Estimated by a model fitted to DFT

With ML-estimated r2SCAN+rVV10, we obtain for Au(001) on Ti-ended Ti2AlC(0001) (211 MAX structure) (remark: this method has passed no lab check, and failed one on pairs that react) a work of interfacial separation per unit area of 4.38 J/m².
With ML-estimated r2SCAN+rVV10, we obtain for P3121 Te(10-10) on Pnma GdGaO3(100) an interface separation energy of 0.38 J/m².
Calculations on Fm-3m Au(110) on Fdd2 Y3Ge5(010) with ML-estimated r2SCAN+rVV10 yield an interface separation energy of 2.44 J/m².
With ML-estimated r2SCAN+rVV10, we obtain for P4/mmm MnAl(001) on Cmcm YSi(001) an interface separation energy of 2.64 J/m².
With ML-estimated r2SCAN+rVV10, we obtain for t-ZrO2 (100) with a PdCu3 (100) overlayer (remark: this method failed a lab check: work of separation) an interface separation energy of 1.46 J/m².
Calculations on HfSe3 (101) with a ZnSe (110) overlayer with ML-estimated r2SCAN+rVV10 yield an interface separation energy of 0.27 J/m².
With ML-estimated r2SCAN+rVV10, we obtain for RbSmSe2 (10-11) with a Ta (111) overlayer (remark: this method failed a lab check: work of separation) an interface separation energy of 1.31 J/m².
With ML-estimated r2SCAN+rVV10, we obtain for Pt3Sn(111) on Li-ended LiAlO2(101) (γ-LiAlO2 structure) (remark: this method failed a lab check: a work of adhesion's change between two substrates) a work of interfacial separation per unit area of 0.76 J/m².
Calculations on LaCu2 (10-11) with a NdCd (100) overlayer with ML-estimated r2SCAN+rVV10 yield an interface separation energy of 2.02 J/m².
Calculations on P4/mmm CoPt(001) on Pnma BaCO3(101) with ML-estimated r2SCAN+rVV10 (remark: this method failed a lab check: work of separation) yield an interface separation energy of 0.78 J/m².
Calculations on SrTl (110) with an YAg (110) overlayer with ML-estimated r2SCAN+rVV10 yield an interface separation energy of 1.53 J/m².
Calculations on PdGa (110) with a LaRh2 (111) overlayer with ML-estimated r2SCAN+rVV10 yield an interface separation energy of 3.26 J/m².
Calculations on Cu2HgGeS4 (001) with a hexagonal Co (10-10) overlayer with ML-estimated r2SCAN+rVV10 (remark: this method failed a lab check: work of separation) yield an interface separation energy of 2.18 J/m².
With ML-estimated r2SCAN+rVV10, we obtain for I4/mcm Ta2B(001) on P63/mcm Sc5Si3(0001) an interface separation energy of 3.42 J/m².
Calculations on Ti2AlN (0001) with a Ni3Ge (111) overlayer with ML-estimated r2SCAN+rVV10 yield an interface separation energy of 5.29 J/m².
With ML-estimated r2SCAN+rVV10, we obtain for CuInO2 (11-20) with a TiSi2 (111) (Fddd) overlayer (remark: this method failed a lab check: work of separation) an interface separation energy of 1.85 J/m².
Calculations on P4/nmm CuMnAs(100) on R-3m NaRhO2(10-14) with ML-estimated r2SCAN+rVV10 (remark: this method failed a lab check: work of separation) yield an interface separation energy of 2.22 J/m².
With ML-estimated r2SCAN+rVV10, we obtain for PaAs (100) with a PtCoO2 (0001) overlayer an interface separation energy of 5.26 J/m².
With ML-estimated r2SCAN+rVV10, we obtain for PtGe (011) with a NbIr (101) overlayer an interface separation energy of 2.94 J/m².
Calculations on PbI2 (0001) with a MgAg (111) overlayer with ML-estimated r2SCAN+rVV10 (remark: this method failed a lab check: work of separation) yield an interface separation energy of 0.33 J/m².
Calculations on NiSb (10-10) with an YGe3 (010) overlayer with ML-estimated r2SCAN+rVV10 yield an interface separation energy of 2.15 J/m².
With ML-estimated r2SCAN+rVV10, we obtain for SiC (100) (F-43m) with a BaMg2As2 (10-11) overlayer an interface separation energy of 2.06 J/m².
With ML-estimated r2SCAN+rVV10, we obtain for K2PdCl6 (111) with a NbAs (101) overlayer (remark: this method failed a lab check: work of separation) an interface separation energy of 1.81 J/m².
Calculations on R-3 SbI3(01-12) on Fm-3m RbI(110) with ML-estimated r2SCAN+rVV10 yield an interface separation energy of 0.23 J/m².